BiYS$_{3}$ (space group R$\bar{3}$m)
functional: ML-r2SCAN
m$_{h}$*: 1.00 mₑ